Estimates, from a fitted model

For each compound: ML-estimated forbidden gap [electronvolts]; ML-estimated Debye temperature θ_D [K]; ML-estimated formation enthalpy [eV/atom]; ML-estimated static dielectric constant; ML-estimated volume per atom [Å³]
RbKZnTe2 (space group Ibam, #72) | 2.76, 150, -1.00, 8.7, 36.5
LiSr2Ca2Zn3As5 | 1.20, 300, -0.97, 18.0, 22.9
BaTaO2P | 1.06, 350, -2.53, 51, 17.16
Sr8.007Ge1.8387Sn0.2043Bi7.949Se24 | 0.72, 190, -1.05, 53, 28.4
GaAs0.96Bi0.04 (space group F-43m) | 1.12, 330, -0.39, 13.8, 23.0
K2FeGe2.76Hf0.24Se8 | 1.73, 180, -0.70, 10.0, 27.9
ordered Cs0.5Rb0.5PTe4 | 1.36, 120, -0.38, 11.4, 37.7
Li2CdGeS0.96Se3.04 | 2.45, 240, -0.90, 8.8, 23.5